Machine-learning estimates, not calculations

crystal & functional & remark & result \\
\hline
Fm-3m HfB12(111) on P63/m AcCl3(10-10) & ML-r2SCAN+rVV10 & this method failed a lab check: work of separation & ideal work of separation (W$_{sep}$) 0.49 J/m^2 \\
Im-3m Li(100) on P4/nmm InBi(001) & ML-r2SCAN+rVV10 & - & ideal work of separation (W$_{sep}$) 1.23 J/m^2 \\
β-W(110)/LiZnN(110) stack & ML-r2SCAN+rVV10 & this method failed a lab check: work of separation & ideal work of separation (W$_{sep}$) 3.61 J/m^2 \\
Pm-3m CuAu3(110) on P21/c Co2Al9(101) & ML-r2SCAN+rVV10 & - & ideal work of separation (W$_{sep}$) 3.05 J/m^2 \\
YVO$_4$(100) (zircon structure)/Os(0001) interface & ML-r2SCAN+rVV10 & this method failed a lab check: a work of adhesion's change between two substrates & separation work 1.11 J/m^2 \\
Pm-3m VIr3(111) on P4/mmm CoPt(100) & ML-r2SCAN+rVV10 & - & ideal work of separation (W$_{sep}$) 4.55 J/m^2 \\
Co$_2$MnGa(100)/TmMg(110) stack & ML-r2SCAN+rVV10 & - & ideal work of separation (W$_{sep}$) 3.65 J/m^2 \\
LaCuOS(102)/PtGeSe(010) stack & ML-r2SCAN+rVV10 & - & ideal work of separation (W$_{sep}$) 0.62 J/m^2 \\
Fm-3m Ir(111) on P-3m1 La2O3(0001) & ML-r2SCAN+rVV10 & this method failed a lab check: work of separation & ideal work of separation (W$_{sep}$) 1.41 J/m^2 \\
Ho(0001)/NbB(010) stack & ML-r2SCAN+rVV10 & - & ideal work of separation (W$_{sep}$) 3.72 J/m^2 \\
GdGaO$_3$(001)/GaP(110) stack & ML-r2SCAN+rVV10 & - & ideal work of separation (W$_{sep}$) 1.54 J/m^2 \\
Gd$_2$BiO$_2$(001)/tetragonal ZrO$_2$(100) stack & ML-r2SCAN+rVV10 & this method failed a lab check: work of separation & ideal work of separation (W$_{sep}$) 2.01 J/m^2 \\
P6/mmm BaAg5(11-21) on Pm-3n Nb3Te(100) & ML-r2SCAN+rVV10 & - & ideal work of separation (W$_{sep}$) 2.15 J/m^2 \\
ZrGe(010)/Cu$_6$Sn$_5$(001) stack & ML-r2SCAN+rVV10 & - & ideal work of separation (W$_{sep}$) 2.31 J/m^2 \\
Mo-ended SrMoO$_3$(001) (cubic perovskite structure)/Pd(111) interface & ML-r2SCAN+rVV10 & this method has passed no lab check, and failed one on pairs that react & separation work 2.34 J/m^2 \\
P6/mmm YB2(11-20) on Fm-3m SnTe(111) & ML-r2SCAN+rVV10 & this method failed a lab check: work of separation & ideal work of separation (W$_{sep}$) 1.56 J/m^2 \\
BaTiF$_6$(01$\bar{1}$2)/LaSb$_5$O$_{12}$(10$\bar{1}$4) stack & ML-r2SCAN+rVV10 & - & ideal work of separation (W$_{sep}$) 0.64 J/m^2 \\
RhSi(110)/Ca$_3$WO$_6$(10$\bar{1}$) stack & ML-r2SCAN+rVV10 & this method failed a lab check: work of separation & ideal work of separation (W$_{sep}$) 1.55 J/m^2 \\
YNi$_2$(110)/NbO(110) stack & ML-r2SCAN+rVV10 & - & ideal work of separation (W$_{sep}$) 2.66 J/m^2 \\
ZrRh$_3$(100)/Nb(110) stack & ML-r2SCAN+rVV10 & - & ideal work of separation (W$_{sep}$) 5.73 J/m^2 \\
YGe(010)/SrRuO$_3$(100) stack & ML-r2SCAN+rVV10 & - & ideal work of separation (W$_{sep}$) 2.61 J/m^2 \\
TaC(100)/NbRu(110) stack & ML-r2SCAN+rVV10 & - & ideal work of separation (W$_{sep}$) 3.62 J/m^2 \\
AuSn$_4$(010)/ZrSiS(001) stack & ML-r2SCAN+rVV10 & - & ideal work of separation (W$_{sep}$) 0.46 J/m^2 \\
MoSi$_2$(001)/Bi$_2$SiO$_5$(110) stack & ML-r2SCAN+rVV10 & this method failed a lab check: work of separation & ideal work of separation (W$_{sep}$) 1.48 J/m^2 \\
Fm-3m Au(100) on Fm-3m VH2(110) & ML-r2SCAN+rVV10 & - & ideal work of separation (W$_{sep}$) 2.37 J/m^2 \\
NbAs$_2$(20$\bar{1}$)/PtSb(10$\bar{1}$0) stack & ML-r2SCAN+rVV10 & - & ideal work of separation (W$_{sep}$) 1.23 J/m^2 \\
Pd(111)/BaAu$_2$P$_4$(001) stack & ML-r2SCAN+rVV10 & this method failed a lab check: work of separation & ideal work of separation (W$_{sep}$) 2.88 J/m^2 \\
SrMoO$_4$(001)/HgF$_2$(100) stack & ML-r2SCAN+rVV10 & - & ideal work of separation (W$_{sep}$) 1.41 J/m^2 \\
Y$_6$WO$_{12}$(10$\bar{1}$1)/RbLuSe$_2$(0001) stack & ML-r2SCAN+rVV10 & - & ideal work of separation (W$_{sep}$) 0.48 J/m^2 \\
Y$_2$C(10$\bar{1}$4)/Lu(10$\bar{1}$1) stack & ML-r2SCAN+rVV10 & - & ideal work of separation (W$_{sep}$) 1.91 J/m^2 \\
Pnnm CuSe2(101) on I-4 ZnAl2Te4(100) & ML-r2SCAN+rVV10 & this method failed a lab check: work of separation & ideal work of separation (W$_{sep}$) 0.23 J/m^2 \\
W$_5$Si$_3$(101) (W5Si3 structure)/Co(0001) interface & ML-r2SCAN+rVV10 & this method has passed no lab check, and failed one on pairs that react & separation work 4.29 J/m^2 \\